I4/mcm W5Si3(101) on P63/mmc MoTe2(0001) | ML-r2SCAN+rVV10 | smallest cross-interface atomic separation 2.72 Å
monoclinic Sm₄CO₃ (P2/c) | ML-r²SCAN | R at the reflectance dip 8.4 %
In2CoSe4 (C2/m) | ML-r2SCAN+SOC | linear spin-splitting coefficient for holes 0.0000 eV Å
cubic BGa₃As₄ (P-43m) | ML-HSE06 | predicted electronic band gap Eg with SOC included 1.34 eV
Ca3Mn2Ge3 (Cmcm) | ML-r²SCAN | magnetic moment per atom 0.000 μB per atom
orthorhombic Ba₆Pt₂Al (Fmmm) | ML-r2SCAN+rVV10 | lowest bare plasma energy over all polarisations 2.15 eV
rhombohedral YOF (R-3m) | ML-HSE06 | reflectance in the transparent region below the gap 0.077
Sc2Mg2Al (P4/mbm) | ML-r²SCAN | ρ 2.52 g/cm^3
monoclinic Al₅In₂RuO₁₁ (C2/c), evaluated at temperature T = 300 K | ML-r2SCAN+U | wave-like tunneling share of κL in percent 5.8
amorphous 68.8HfO₂·25.4ZrO₂·5.8Al₂O₃ | ML-r2SCAN+rVV10 (remark: a learned potential made the glass) | average cation CN 6.28
V4C3N (R-3m) | ML-r²SCAN | imaginary dielectric function ε2 (interband only) at 0.75 eV 47.0
triclinic LaB₂O₄Cl (P-1) | ML-r2SCAN+rVV10 | slope of Eg versus pressure 73 meV/GPa
CaRu(CO3)2 (C2) | ML-r2SCAN+U | upper limit of the phonon spectrum 1598 1/cm
cubic Zn₄P₆ON₁₂ (I-43m), neutral V_P, P-rich growth conditions | ML-r²SCAN | formation energy without structural relaxation 13.0 eV
rhombohedral Ba₄LaFe₃O₁₂ (R-3m), evaluated at temperature T = 300 K | ML-r2SCAN+U | wave-like tunneling share of κL in percent 30.4
rhombohedral Zn₁₁Mn (R-3) | ML-r²SCAN | elastic stiffness constant C11 141 GPa
tetragonal Sr₄Ga₃O₁₀ (I4/mmm) | ML-r²SCAN | magnetic moment per atom 0.133 μB per atom
trigonal Hf₃Mg₇Mo₄S₂₁ (P-3m1) | ML-r2SCAN+rVV10 | upper limit of the phonon spectrum 437 1/cm
orthorhombic K₃PaPo₄ (Cmmm) | ML-r2SCAN+rVV10 shifted to the HSE06 gap | lowest photon energy with direct absorption coefficient α_dir ≥ 1 μm⁻¹ 1.63 eV
TiNb2V9ZnIr3 (P4/nmm) | ML-r²SCAN | (ρλ)_max (worst transport axis) 30.3 ×10⁻¹⁶ Ω m²
monoclinic MgSnP₂Se₇ (P2₁/c) | ML-r²SCAN | K 25 GPa
rhombohedral CaCoIn₂Al₄ (R3m) | ML-r²SCAN | Re εr at 633 nm wavelength 2.0
orthorhombic Na₄TiFe₃O₈ (Pmn2₁) | ML-r2SCAN+U shifted to the HSE06 gap | predicted absorption onset relative to the band gap 0.172 eV
PNiAl (Imma) | ML-r²SCAN | daylight transmission at 10 nm thickness 29.1 %